According to ML-r²SCAN, AgAlSb2O7 in P-1 has a shear wave velocity of 3.3 km/s. At the ML-r²SCAN level, tetragonal CrAlBiO6 in P42nm shows a shear wave velocity of 3.7 km/s. According to ML-r²SCAN, ZnGa3Co5Au6 in C2/m has a shear wave velocity of 1.6 km/s. According to ML-r2SCAN+U, Mn16CrPbO35 in P21 has a shear wave velocity of 3.5 km/s.